A fitted model's guesses for known or invented materials (not simulated directly).

Crystal  Symmetry  Case  Theory  Remark  Result
PbGeS2  P21/m  (100) surface, from the bulk band edges  ML-r2SCAN  -  ionization energy 4.66 eV
β-Al0.75Ga1.25O3/β-AlIn0.5Ga0.5O3 on β-Al0.5Ga1.5O3(001)  -  -  an ML model of a dielectric-dependent hybrid with spin–orbit coupling  this method failed a lab check  valence band offset of β-Al₀.₇₅Ga₁.₂₅O₃ with respect to β-AlIn₀.₅Ga₀.₅O₃ -0.19 eV
Sr₂PbMnBr₈  P2/m, monoclinic  -  ML-r²SCAN+rVV10  -  hole effective mass mp* 1.58 m0
Ba3OTe2  Pnma  -  ML-PBE0  -  electronic contribution to the dielectric constant 4.95
Rb₄AgBr₅  I4, tetragonal  -  ML-HSE06  -  estimated VBM–CBM gap 4.20 eV
Ba₀.₅Ca₀.₅ZrO₃/PbTiO₃ on KTaO₃(001)  -  -  an ML model of a dielectric-dependent hybrid with spin–orbit coupling  this method failed a lab check  conduction band offset of PbTiO₃ with respect to Ba₀.₅Ca₀.₅ZrO₃ -1.66 eV
Cs₂GdYS₄  P3̄m1, trigonal  -  ML-r²SCAN+rVV10  -  estimated VBM–CBM gap 2.51 eV
Al2SiSe  P-4m2  -  ML-r²SCAN+rVV10  -  estimated VBM–CBM gap 0.65 eV
NbRh₅Si  P4/mmm, tetragonal  -  ML-r2SCAN  -  elastic shear modulus 124 GPa
Sn2Pt3AgSi4  P-4m2  -  ML-r2SCAN  -  plasma energy 4.91 eV
Sr2SmSbO6  P21/c  -  ML-r2SCAN  -  me* 0.54 m0
Mg₉Ga₄Co₃Ag₄  C2/m, monoclinic  -  ML-HSE06  -  estimated VBM–CBM gap 0.00 eV
FeNiB2  Pmmn  -  ML-r²SCAN, quasi-harmonic to first order  -  average linear CTE at room temperature (r2SCAN) 8.0 ppm/°C
Cs₄PbBr₆  R3̄c, rhombohedral  -  ML-HSE06  -  estimated VBM–CBM gap 4.70 eV
Cr₅In₂AuSe₂I₂  Fmm2, orthorhombic  -  ML-r2SCAN  -  ΔHf -0.35 eV per atom
Ni3Bi4Rh3S4  Fmmm  -  ML-HSE06  -  estimated VBM–CBM gap 0.00 eV